## cubic Zr₄Sc₂N [Fd3̄m]
ML-r2SCAN results
minimum reflectance of the dip: 46.8 %

## CrMnIrSi [F-43m]
ML-r2SCAN results
minimum reflectance of the dip: 45.0 %

## orthorhombic Sc₆Cu₅ [Immm]
ML-r2SCAN results
minimum reflectance of the dip: 31.8 %

## monoclinic Y₆IrP₂Te₃ [C2/m]
ML-r²SCAN+rVV10 results
minimum reflectance of the dip: 24.0 %

## trigonal Ti₁₀Re₄₈Rh₆W₃ [P3m1]
ML-r2SCAN results
minimum reflectance of the dip: 56.6 %

## hexagonal BaIr₂Ga₆Zn₃ [P6/mmm]
ML-r2SCAN results
minimum reflectance of the dip: 50.6 %

## CaYSnZn [F-43m]
ML-r2SCAN results
minimum reflectance of the dip: 46.9 %

## tetragonal YCu₂Sr₂ [I4/mmm]
ML-r2SCAN results
minimum reflectance of the dip: 38.4 %

## Sr3Ca2La4Bi6 [P-62m]
ML-r²SCAN+rVV10 results
minimum reflectance of the dip: 36.4 %

## Sc6RhAg [I4/mmm]
ML-r2SCAN results
minimum reflectance of the dip: 37.7 %

## orthorhombic Yb₂RhIrN₂ [Pmmm]
ML-r2SCAN results
minimum reflectance of the dip: 40.7 %

## tetragonal Sc₄Pd₅Te [P4/mmm]
ML-r2SCAN results
minimum reflectance of the dip: 29.8 %

## hexagonal Zr₅Be₃O [P6₃/mcm]
ML-r2SCAN results
minimum reflectance of the dip: 47.9 %

## tetragonal OMo₅ [P4/mmm]
ML-r2SCAN results
minimum reflectance of the dip: 55.7 %

## tetragonal Mn₂RuIr [P4/mmm]
ML-r2SCAN results
minimum reflectance of the dip: 58.7 %

## tetragonal FeCoAu₂ [P4/mmm]
ML-r2SCAN results
minimum reflectance of the dip: 52.8 %